* amorphous Al91Si7Hf2 oxynitride with 50% N: ML-r2SCAN+rVV10 (remark: a learned potential made the glass) E-modulus 200 GPa
* non-crystalline (SnO2)0.476(Al2O3)0.22(ZnO)0.305: ML-r2SCAN+rVV10 (remark: a learned potential made the glass) formation energy -2.22 eV per atom